## CuNi2GeS3 in C2/m
ML-r2SCAN+rVV10 results
shear modulus: 36.7 GPa

## a-SrAlTiOx (Sr:Al:Ti = 44:40:16)
ML-r2SCAN+rVV10 results
remark: a learned potential made the glass
formation energy: -3.28 eV/atom